Surrogate-model predictions for known or invented materials (not simulated directly)

Task: estimate the ML-r2SCAN result for Al2O3 covered by crystalline HfMoC2 (remark: a learned potential made the glass).
Answer: unrelaxed work of separation 1.42 J m⁻²